compound  symmetry  theory  remark  result
Li4Ti6RhS10  P-1  ML-r2SCAN  -  bulk modulus 82 GPa
Na2ZnSnO4  Cmm2  ML-r2SCAN  -  static dielectric constant 8
Zr6AlZnPd8  P21  ML-r2SCAN  -  plasma frequency 2.4 eV
bilayer La2SbS2  -  ML-r²SCAN+rVV10  this method failed a lab check  work of separation 0.34 J/m²